Estimates for ideal, clean interfaces

formula & method & remark & W$_{sep}$ [J/m2] \\
\hline
monoclinic CoGe (001) on a rhombohedral CsICl$_2$ (01$\bar{1}$2) substrate & ML-estimated r2SCAN+rVV10 & this method failed a lab check: work of separation & 1.29 \\
tetragonal BiOCl (001) on a perovskite GdGaO$_3$ (001) substrate & ML-estimated r2SCAN+rVV10 & - & 0.56 \\
I4/mcm Ir3Si(101) on P6/mmm SrPd5(0001) & ML-estimated r2SCAN+rVV10 & - & 4.04 \\
TaN (11$\bar{2}$0) (P$\bar{6}$2m) on an orthorhombic MoP$_2$ (010) substrate & ML-estimated r2SCAN+rVV10 & - & 1.25 \\